Neural-network predictions for known or invented materials (not calculations)

Formula & Symmetry & System & Functional & Remark & Result \\
\hline
RbCu3O6 & C2/m & - & ML-r²SCAN & - & E_f -0.7 eV/atom \\
Ti2ZnBi & Cmmm & - & ML-r²SCAN & - & shear modulus 44 GPa \\
non-crystalline Ge–Sb–Se (47 at.% Ge, 11 at.% Sb and 42 at.% Se) & - & - & ML-r2SCAN+rVV10 & a learned potential made the glass & formation energy -0.1 eV/atom \\
(10-1) C6H8N4S surface & C2/c & - & ML-r2SCAN+rVV10 & - & ionisation energy 5.4 eV \\
Sr4Zr3Nb2Mo2O21 & Pbca & at 300 K & ML-r²SCAN & - & isotopically pure lattice thermal conductivity 1.5 W/mK \\
BaCu3NbO5 & P-1 & vacancy on the niobium sublattice (VNb), in the growth that favours it most & ML-r2SCAN with HSE06 band edges & further charges may be stable & ΔHf (EF = E_VBM + Eg/2) 1.1 eV \\
B10H10NiN6O6 & P-1 & - & ML-HSE & - & predicted E_gap 4.1 eV \\
V & Im-3m & dilute-limit Sn incorporation & ML-r²SCAN & - & solution energy E_sol (elemental solute reference) -0.5 eV \\
(11-23) Ti4CN surface & R-3m & - & ML-r²SCAN & - & electron work function 4.0 eV \\
NaSn4(PO4)3 & R3c & - & ML-PBEsol+U & without LO-TO splitting & ω_max(Γ) 1132 cm-1 \\
Na3IBr2 & Immm & - & ML-r2SCAN+rVV10 & - & average electron effective mass 0.3 m_e \\
NbHf2ZrN4 & R-3m & - & ML-r²SCAN & - & E_f -1.7 eV/atom \\
Sb & R-3m & dilute-limit Sr incorporation & ML-r2SCAN+rVV10 & - & solution energy E_sol (elemental solute reference) -1.2 eV \\
Ir2SnSi & Pmmn & (010) surface & ML-r²SCAN & - & electron work function 4.7 eV \\
Si(110) with an YSb overlayer, with Sc segregation & - & - & ML-r²SCAN & - & interfacial energy γ 0.6 J m-2 \\
C8H5N4NaO4 & P-1 & - & ML-r2SCAN+rVV10 & - & E_f -0.3 eV/atom \\
non-crystalline Co–H (66 at.% Co and 34 at.% H, ρ = 1.643 g/cm³) & - & - & ML-r2SCAN+rVV10 & a learned potential made the glass & formation energy 0.2 eV/atom \\
(001) Rh2Sc surface & Cmcm & - & ML-r²SCAN & - & surface energy 2.0 J m-2 \\
cobalt containing dissolved mercury at 550 kelvin & - & - & ML-r²SCAN & - & intergranular segregation free energy -0.7 eV \\
NaTa0.25Sb0.75O3–K0.5Na0.5Nb0.5Sb0.5O3 heterointerface on a (001) CaZr0.5Ge0.5O3 substrate & - & - & an ML model of a dielectric-dependent hybrid+SOC & this method failed a lab check & CBM of K0.5Na0.5Nb0.5Sb0.5O3 relative to NaTa0.25Sb0.75O3 0.7 eV \\
(102) HfCu surface & Pnma & - & ML-r²SCAN & - & electron work function 3.9 eV \\
CsNiAl2 & Cmce & - & ML-r²SCAN & - & shear modulus 16 GPa \\
Nb4Co17Te4 & P-6m2 & - & ML-r²SCAN & - & predicted E_gap 0.0 eV \\
K5Gd8Mn4O21 & I4/m & - & ML-r2SCAN+U & - & E_f -2.9 eV/atom \\
KRbSr2Ta2Ti2O12 & P1 & oxygen vacancy (V_O) diffusion, ion charge: -2, path: the easiest & ML-r2SCAN on a learned potential's paths & - & migration barrier 0.7 eV \\
Ba2Y2O2Se3 & C2/m & - & ML-r2SCAN and r2SCAN+rVV10 & - & ε∞ 5.1 \\
CuCrP2Se6 & C2/c & Cr on P's site & ML-r2SCAN with HSE06 band edges & further charges may be stable & ε(+/0) − Ev 0.3 eV \\
ZrTa8Ni18 & I4/mmm & - & ML-r²SCAN & - & free-carrier plasma frequency 3.1 eV \\
LiLaSiO4 & P21/c & - & ML-HSE & - & εs 12 \\
BaZn2Sc2 & Fmm2 & - & ML-r²SCAN & - & predicted E_gap 0.0 eV \\
Cu2ZnSnSe4(100) with a MoSi2(101) overlayer & - & - & ML-r2SCAN+rVV10 with HSE06 band edges & this method failed a lab check & Schottky barrier Φn 0.1 eV \\
R32 Ni3Se2(10-11) on P63/mmc MoSe2(0001) & - & - & ML-r2SCAN+rVV10 & this method failed a lab check & separation work 0.4 J m-2 \\